Sr5Tl3 (I4/mcm) by ML-r2SCAN -> resistivity ρ at 300 K 108 μΩ cm
Ag4Ba3S5 (P-1) by ML-r2SCAN -> bulk modulus 49 GPa